## P63/mmc Zn(0001) on Fdd2 Au2O3(100)
ML-r2SCAN+rVV10 with HSE06 band edges results
remark: this method failed a lab check
n-SBH: 1.06 eV

## hafnium nitride/3C-SiC(100) contact
ML-r²SCAN results
interfacial energy: 0.91 J m⁻²

## Al20.5Si18.2O49.7N11.6 glass
an ML model of a learned potential results
mass density (ρ): 2.71 g/cm3

## Co2AlSi2(0001) (P-3m1)/zirconium silicon selenide (001) (P4/nmm) stack
ML-r2SCAN+rVV10 results
remark: this method failed a lab check
interface separation energy: 0.57 J m⁻²

## CaSi7H18N4O5 (P1)
ML-r2SCAN+rVV10 results
electron effective mass: 1.23 m0

## RbBaYSe3 (C2/m), interstitial selenium (Se_i) diffusion, path: the easiest
ML-HSE06 on a learned potential's paths results
activation energy for migration: 0.39 eV

## single-layer molybdenum ditelluride in contact with scandium(10-10)
ML-r2SCAN+rVV10 with HSE06 band edges results
remark: this method failed a lab check
n-SBH: 0.76 eV

## CaCo2O4 (P2_1/c), native oxygen interstitial (O_i), optimal growth conditions for forming the defect
ML-r2SCAN with HSE06 band edges results
remark: further charges may be stable
formation energy with the Fermi level at midgap: 1.90 eV

## NbS3 (P-1), oxygen substitutional on sulfur (O_S), optimal growth conditions for forming the defect
ML-r2SCAN+rVV10 with HSE06 band edges results
remark: further charges may be stable
formation energy with the Fermi level at midgap: 1.24 eV

## monolayer ZrS3 on Pd(111)
ML-r2SCAN+rVV10 results
unrelaxed separation energy per unit area: 1.81 J m⁻²

## Cmmm Ta5B6(010) on I4mm Pb2ZrTiO6(110) [perovskite (100)]
ML-r2SCAN+rVV10 results
remark: this method failed a lab check
interface separation energy: 2.44 J m⁻²

## Ru2AuCr (Immm)
ML-r²SCAN results
K0: 203 GPa